The following values are all machine-learning estimates of the named functional's results, rather than calculations or measurements. Some random noise has been added.

Within estimated HSE06, the E_bind (isolated defects minus complex) for neutral defects for a substitutional Fe impurity adjacent to a substitutional Li impurity in diamond cubic Si (Fd-3m, cubic) comes to 2.0 eV.
Property: overall cluster binding energy (all species neutral, positive when more stable than the fully separated parts); system: a monovacancy with four Ga substituted in its first shell in diamond-cubic Ge (Fd-3m); estimated HSE06 value: about 2.3 eV.
The interstitial trapping energy (energy before capture minus energy after, neutral charge states throughout) that estimated HSE06 assigns to an interstitial Al atom held at a complex of one vacancy and three Si on adjoining lattice sites in diamond-cubic Ge (Fd-3m) is 5.6 eV.
In this work, the association energy (positive means attraction) for neutral defects for H on Ge's site next to interstitial Pd in diamond-cubic Ge (Fd-3m) at the estimated HSE06 level is 2.0 eV.
For a defect pair of Br at a substitutional site and B at a substitutional site (Br_Ge–B_Ge) in Ge, the pairing energy for neutral defects (> 0 is attractive) at the estimated HSE06 level of theory is 0.77 eV.
Going by estimated HSE06, the complex binding energy (neutral pair from neutral constituents, > 0 is attractive) for Hf on Si's site next to Hf on Si's site in diamond cubic Si (Fd-3m) should be about 1.81 eV.
For Al on Ge's site next to La on Ge's site in diamond-cubic Ge (Fd-3m), the E$_{bind}$ (neutral pair from neutral constituents, positive means attraction) at the estimated HSE06 level of theory is 0.7 eV.
With exchange and correlation described by estimated HSE06, the Eb for neutral defects (energy released on pairing) for a fluorine–palladium defect pair (F_i–Pd_i) in Si (elemental silicon) is 0.7 eV.
With exchange and correlation described by estimated HSE06, the cumulative binding energy for the Sn2AlV complex in diamond-cubic germanium (No. 227) (remark: all defects neutral) is 1.7 eV.
For reference, the estimated HSE06 binding energy for neutral defects (isolated defects minus complex) for a bismuth substitutional neighboring an indium substitutional in Si-I is about 1.4 eV.
Estimated HSE06 predicts the overall cluster binding energy (all species neutral, positive when more stable than the fully separated parts) for a monovacancy with one Se and one Al substituted in its first shell in diamond-cubic Ge (Fd-3m, #227) to be 2.9 eV.
Using estimated HSE06, we find that the interstitial trapping energy (energy before capture minus energy after, neutral charge states throughout) for a single vanadium interstitial attached to a vacancy decorated with two Mg on adjacent substitutional sites in diamond cubic Si (Fd-3m) is about 1.87 eV.
The value we adopt for the estimated HSE06 binding energy for neutral defects (> 0 is attractive) of the Br_Ge–Cu_Ge center in zinc blende SiGe (F-43m, compositionally ordered alloy) is about 2.23 eV.
